To the reader: each result here is what a machine-learned model estimates the named functional would give, not a calculation or measurement. Some random noise has been added.

The ML-HSE06 data give the incremental binding energy (separate cluster and interstitial minus the combined complex, all neutral) for a single C interstitial trapped by a monovacancy with three Si substituted in its first shell in germanium as 5.54 eV.
Based on ML-HSE06, the complex binding energy (sum of the two neutral formation energies minus that of the neutral pair) for substitutional Ba and the vanadium-on-Si substitution in adjacent positions in the Si lattice is estimated at about 2.9 eV.
For the attachment energy (one extra neutral interstitial joining a neutral cluster, positive if bound) of the defect in silicon made by adding interstitial Ru to a single Ga2V defect, ML-HSE06 yields 3.1 eV.
In the ML-HSE06 description of the Ag-on-Si substitution adjacent to the Ca_Si substitutional defect in SiGe, the complex binding energy (sum of the two neutral formation energies minus that of the neutral pair) is 0.6 eV.
